## Zr$_{10}$Si$_7$ (P-31m, no. 162), Zr–Si exchange defect, charge: 0
ML-r²SCAN results
energy to exchange two nearby atoms: 4.09 eV

## amorphous Sc51Si38Sr11 oxide
an ML model of a learned potential results
density: 3.34 g/cm³

## BaTi$_5$O$_{11}$ (P2$_1$/c, no. 14), Co substituting for Ti (CoTi)
an ML model of the study of a defect (r²SCAN, against HSE06's band edges) results
remark: further charges may be stable
defect's formation energy in mid-gap, under the growth that favours it: 0.83 eV

## KSbO$_2$ (R-3m, no. 166), (01-12) slab
ML-r²SCAN results
ionization potential: 4.04 eV

## Li$_2$In$_4$GaScSb$_4$S$_4$ (P-42m, no. 111), (100) slab
ML-r²SCAN+rVV10 results
surface energy: 0.56 J/m²

## K$_7$Rb$_2$Zn$_7$Au$_7$Se$_{19}$ (Pc, no. 7), (010) slab
an ML model of the study of adsorption in HSE06 (starting from r²SCAN's structures) results
adsorption energy of O by HSE06: 1.95 eV

## MgAg$_9$Ga$_2$ (P4/mmm, no. 123)
ML-r²SCAN results
shear modulus: 23.4 GPa

## Ge(110)–Sc$_2$Sb interface
ML-r²SCAN results
interface energy: -0.38 J/m²